{"formula": "(301)-oriented Ra3MnO5 surface", "sg": "I4/mcm, #140", "xc": "an ML model of the study of adsorption in HSE06 (starting from r²SCAN's structures)", "ΔE_ads(H2O) at the HSE06 level [eV]": -0.88}
{"formula": "(110)-oriented BaCa6Bi17Sb3 surface", "sg": "Immm, #71", "xc": "ML-RPBE", "adsorption energy of CO calculated with the RPBE functional [eV]": -0.24}
{"formula": "La2AuGe3", "sg": "P-3", "case": "(0001) surface", "xc": "ML-RPBE", "adsorption energy of OH calculated with the RPBE functional [eV]": -1.47}
{"formula": "(11-22)-oriented AgNb3Se6 surface", "sg": "P63/mcm, #193", "xc": "ML-RPBE", "adsorption energy of COOH calculated with the RPBE functional [eV]": -0.64}
{"formula": "Tb2CuAl4Si2", "sg": "I4/mmm", "case": "(001) surface", "xc": "ML-r2SCAN", "energy of chlorine adsorption with the regularized-restored SCAN (r²SCAN) functional [eV]": -2.46}
{"formula": "MoOs6", "sg": "P63/m", "case": "(0001) surface", "xc": "ML-RPBE", "RPBE-calculated hydrogen adsorption energy ΔE_H* [eV]": -0.51}
{"formula": "(110)-oriented Heusler Cu2TiAl surface", "xc": "ML-RPBE", "RPBE-calculated hydrogen adsorption energy ΔE_H* [eV]": -0.58}
{"formula": "(01-12)-oriented HfV2CN2 surface", "sg": "P3m1, #156", "xc": "ML-RPBE", "RPBE-calculated oxygen adsorption energy ΔE_O* [eV]": -0.82}
{"formula": "(2-1-13)-oriented PbTiTeO6 surface", "sg": "P312, #149", "xc": "ML-RPBE", "adsorption energy of OOH calculated with the RPBE functional [eV]": 4.34}
{"formula": "(102)-oriented TiNi9Sn2 surface", "sg": "P4/mmm, #123", "xc": "ML-BEEF-vdW, on RPBE's structures", "ΔE_OH* (BEEF-vdW) [eV]": -1.11}
{"formula": "(110)-oriented LaBiAl2O6 surface", "sg": "Cmc21, #36", "xc": "ML-r2SCAN", "energy of fluorine adsorption with the regularized-restored SCAN (r²SCAN) functional [eV]": 0.16}
{"formula": "MgRuIrSi", "sg": "F-43m", "case": "(110) surface", "xc": "ML-RPBE", "RPBE-calculated hydrogen adsorption energy ΔE_H* [eV]": -0.73}
{"formula": "(11-2)-oriented Ba2Pd3SnGa2In2 surface", "sg": "Pm, #6", "xc": "an ML model of the study of adsorption in HSE06 (starting from r²SCAN's structures)", "ΔE_ads(H2O) at the HSE06 level [eV]": -0.62}
{"formula": "(11-1)-oriented Cs8Pu6Sc3As3S22 surface", "sg": "C2/c, #15", "xc": "an ML model of the study of adsorption in HSE06+D4 (starting from r²SCAN's structures)", "CO adsorption energy (HSE06+D4) [eV]": -0.59}
{"formula": "(10-14)-oriented SrSn(BO3)2 surface", "sg": "R-3, #148", "xc": "an ML model of the study of adsorption in HSE06+D4 (starting from r²SCAN's structures)", "OH adsorption energy (HSE06+D4) [eV]": 1.69}
{"formula": "SrRu2B2", "sg": "I4/mmm", "case": "(001) surface", "xc": "ML-RPBE", "adsorption energy of CO calculated with the RPBE functional [eV]": -1.18}
{"formula": "La3Ag", "sg": "Pm-3m", "case": "(111) surface", "xc": "ML-RPBE", "adsorption energy of OH calculated with the RPBE functional [eV]": -2.01}
{"formula": "Ga2Te2Se", "sg": "Imm2", "case": "(110) surface", "xc": "ML-RPBE", "RPBE-calculated nitrogen adsorption energy ΔE_N* [eV]": 1.87}
{"formula": "(201)-oriented LiY3O6 surface", "sg": "Cm, #8", "xc": "ML-r2SCAN", "energy of hydrogen adsorption with the regularized-restored SCAN (r²SCAN) functional [eV]": -0.24}
{"formula": "(100)-oriented CaAgSb surface", "sg": "F-43m, #216", "xc": "ML-r2SCAN", "energy of nitrogen adsorption with the regularized-restored SCAN (r²SCAN) functional [eV]": 1.40}
{"formula": "(010)-oriented ZnBe2S3 surface", "sg": "Cc, #9", "xc": "ML-RPBE", "RPBE-calculated sulfur adsorption energy ΔE_S* [eV]": 0.85}
{"formula": "(111)-oriented CoS3 surface", "sg": "Pm-3m, #221", "xc": "ML-r2SCAN", "energy of hydrogen adsorption with the regularized-restored SCAN (r²SCAN) functional [eV]": -0.31}
{"formula": "Pd2InSe3", "sg": "P-3m1", "case": "(0001) surface", "xc": "ML-RPBE", "adsorption energy of OH calculated with the RPBE functional [eV]": 0.65}
{"formula": "(100)-oriented TeSe2 surface", "sg": "C2, #5", "xc": "an ML model of the study of adsorption in HSE06 (starting from r²SCAN+rVV10's structures)", "ΔE_ads(CO) at the HSE06 level [eV]": 0.05}